These calculated values have been blurred a little, so none is exact

Within approximate HSE06, Ru_i migration in 3C-silicon carbide (q = +2) is found to have a migration barrier (in all three dimensions) of 2.92 eV.

Within approximate HSE06, substitutional Sr on the Hf site adjacent to a vacancy on the O sublattice (SrHf–VO) in monoclinic hafnium oxide (remark: the host may rearrange around Sr_Hf–v_O(+2); a lower state of Sr_Hf–v_O(+2) may be missing) is found to have a transition level below conduction band (+2/0) of 4.88 eV.

Substitutional F on the O site adjacent to a vacancy on the Al sublattice (FO–VAl) in corundum (alumina) was studied in approximate HSE06 (remark: v_Al can rearrange into a lower defect), where its binding energy (positive if they attract) (F_O(+1) + v_Al(-1) → F_O–v_Al(0)) equals 1.78 eV.

C on O's site next to C on O's site in monoclinic ZrO2 (P21/c) was studied in approximate HSE06 (remark: C_O–C_O(+6) may not be converged; a level of C_O–C_O may be missing), where its transition level above valence band (+6/+4) equals 1.66 eV.